Surrogate-model predictions

cubic YbHg (100) on top of trigonal HfTe₂ (0001) by estimated r2SCAN+rVV10 → interface separation energy 1.52 J/m²
Al (001) in contact with W₂C (101) by estimated r2SCAN+rVV10 (remark: this method has passed no lab check, and failed one on pairs that react) → work of interfacial separation per unit area 3.69 J/m²
Pm-3m SrZrO3(110) on P63mc InN(11-20) by estimated r2SCAN+rVV10 → interface separation energy 1.51 J/m²
cubic AuZn (100) on top of half-Heusler YPtSb (110) by estimated r2SCAN+rVV10 (remark: this method failed a lab check: work of separation) → interface separation energy 2.14 J/m²
Ir (001) in contact with Nb₂C (011̄2) by estimated r2SCAN+rVV10 (remark: this method has passed no lab check, and failed one on pairs that react) → work of interfacial separation per unit area 4.98 J/m²
CuPd (110) in contact with N-terminated tungsten carbide-structured TaN (0001) by estimated r2SCAN+rVV10 (remark: this method has passed no lab check, and failed one on pairs that react) → work of interfacial separation per unit area 2.56 J/m²
P-6m2 ZrTe(10-11) on R-3m PdCoO2(0001) by estimated r2SCAN+rVV10 → interface separation energy 5.01 J/m²
Fm-3m TbAs(100) on I4/mcm Ta2Ni(101) by estimated r2SCAN+rVV10 → interface separation energy 2.77 J/m²
rhombohedral HgIn (011̄2) on top of C15 YRh₂ (100) by estimated r2SCAN+rVV10 → interface separation energy 2.68 J/m²
hexagonal Co (0001) on top of hexagonal LaBr₃ (101̄0) by estimated r2SCAN+rVV10 (remark: this method failed a lab check: work of separation) → interface separation energy 0.5 J/m²
hexagonal Ti₂InN (0001) on top of rock-salt ErAs (100) by estimated r2SCAN+rVV10 → interface separation energy 2.63 J/m²
monoclinic MgWO₄ (010) on top of trigonal CaSb₂O₆ (112̄0) by estimated r2SCAN+rVV10 → interface separation energy 1.42 J/m²